Learned estimates of DFT results for materials that may not exist

[ML-DFT-r2SCAN] NaInSe2 (space group Cc), (001) surface: E_surf = 0.36 J/m^2
[ML-r²SCAN+rVV10] SnGe7Te16W4 (space group Pc): hole effective mass = 0.89 m_e
[ML-DFT-r2SCAN] MgAs2Br2 (space group Cmce): bulk modulus B = 17.3 GPa
[ML-r²SCAN with HSE06 band edges] Zn2CdCaSe4 (space group I-42m), Se vacancy defect (Vac_Se) (remark: further charges may be stable): acceptor level (0/-1) above Ev = 2.44 eV
[ML-r²SCAN+rVV10] amorphous Si85B4C8N3 (2.429 g/cc) (remark: a learned potential made the glass): energy of formation ΔEf = 0.24 eV atom⁻¹
[ML-r²SCAN+U+rVV10] Mo2TlCs3I2Cl10 (space group I-4m2) (remark: without LO-TO splitting): highest Γ-point phonon frequency = 329 cm-1
[ML-DFT-r2SCAN] Sc3Mn7O14 (space group P21), neutral O vacancy defect (Vac_O), O-rich: ΔEf = 3.52 eV
[ML-r²SCAN+rVV10] SnPt3K2Se6 (space group P-3m1): ΔEf = -0.75 eV atom⁻¹
[ML-DD-r²SCANH with spin-orbit coupling] CuNa2F6 (space group P-4): estimated bandgap = 4.56 eV
[ML-r²SCAN+rVV10] cubic gold (111)/hexagonal ruthenium (0001), lattice match 3 (remark: this method failed a lab check): W_sep = 3.42 J/m^2
[ML-r²SCAN+rVV10 with HSE06 band edges] CuKSe4 (space group P212121), Se interstitial (Se_i) (remark: further charges may be stable): donor level (+1/0) above Ev = 0.35 eV
[ML-DFT-HSE06] HfV11O30 (space group Pm): estimated bandgap = 1.31 eV